Surrogate-model predictions for materials that may not exist:

Task: estimate the ML-r2SCAN result for a neutral O vacancy in YScO2(O2) (space group Pbam) (O-rich).
Answer: formation energy 1.18 eV